Estimated by a model fitted to DFT

When the Pnma TiSi (001)/P-3m1 SnS2 (0001) interface is calculated with ML-r2SCAN+rVV10 (remark: this method failed a lab check: work of separation), the interface separation energy is 1.81 J/m^2. When Fd-3m YIr2(100) on Fm-3m Pd(100) is calculated with ML-r2SCAN+rVV10, the interface separation energy is 4.21 J/m^2. We ran ML-r2SCAN+rVV10 on P6/mmm BaAg5(11-21) on Pnma SrZnO2(100) (remark: this method failed a lab check: work of separation) and found that its interface separation energy is 1.1 J/m^2. We ran ML-r2SCAN+rVV10 on the Fm-3m SrSe (100)/F-43m ScAuSn (100) interface and found that its interface separation energy is 1.19 J/m^2.